## AlInGa10Pd4 (R3m)
ML-r2SCAN results
interband contribution to ε2 at 3 eV: 13

## Zn2Ag5Ca2 (P4/mmm, No. 123)
ML-r2SCAN results
interband contribution to ε2 at 3 eV: 2.9

## Y2NCl (R-3m, No. 166)
ML-r2SCAN results
interband contribution to ε2 at 3 eV: 3.3

## Ru5V4 (C2/m, No. 12)
ML-r2SCAN results
interband contribution to ε2 at 3 eV: 34

## Pt2BaSi2 (Fddd, No. 70)
ML-r2SCAN results
interband contribution to ε2 at 3 eV: 7.1

## SnCuSrSi2 (I-4m2, No. 119)
ML-r2SCAN results
interband contribution to ε2 at 3 eV: 19

## Ni3Y2H2 (C2/m, No. 12)
ML-r2SCAN results
interband contribution to ε2 at 3 eV: 10

## WLa (Cmcm, No. 63)
ML-r2SCAN results
interband contribution to ε2 at 3 eV: 17

## Ag2Ni2Cu2Fe3Sc6 (I-4m2, No. 119)
ML-r2SCAN results
interband contribution to ε2 at 3 eV: 12

## Ag2Sn6P3Au4 (Imma)
ML-r2SCAN results
interband contribution to ε2 at 3 eV: 15

## Sr12Ac8In15Ge5 (P21/c)
ML-r2SCAN results
interband contribution to ε2 at 3 eV: 10

## AuBi2Zr4P (P-3m1, No. 164)
ML-r2SCAN results
interband contribution to ε2 at 3 eV: 15

## Co12YB6 (R-3m, No. 166)
ML-r2SCAN results
interband contribution to ε2 at 3 eV: 14

## Ba2Ag5Au2 (P4/mmm, No. 123)
ML-r2SCAN results
interband contribution to ε2 at 3 eV: 5.4

## CrMoHfRu (F-43m, No. 216)
ML-r2SCAN results
interband contribution to ε2 at 3 eV: 24

## PdHf4O2 (Cmcm, No. 63)
ML-r2SCAN results
interband contribution to ε2 at 3 eV: 11